crystalline CNb deposited on a-Al2O3, interfacial oxygen 2 nm⁻²
functional: ML-r²SCAN
remark: a learned potential made the glass
unrelaxed work of separation: 2.54 J/m²

(0001) CdTiS2 surface in R-3m
functional: ML-r²SCAN
surface energy: 0.27 J/m²

C12H8S4 in P-1
functional: ML-r²SCAN+rVV10
mean electron mass: 3.0 electron masses

Ni21Ge2B6 in Fm-3m, Ni–Ge antisite pair, charge: 0
functional: ML-r²SCAN
energy to exchange two nearby atoms: 1.15 eV

K6CoSe4 in P63mc, F on Se's site, in the growth that favours it most
functional: ML-r²SCAN with HSE06 band edges
remark: further charges may be stable
formation energy with Fermi level in mid gap: 1.30 eV

BaMgTe2 in P2/m
functional: ML-r²SCAN
electronic permittivity by r2SCAN: 5.44

La2NbCu3Be12 in P6/mmm
functional: ML-r²SCAN
resistivity at 300 K: 26.8 μΩ cm

(210) LaScMg4 surface in F-43m
functional: ML-r²SCAN
work function: 3.35 eV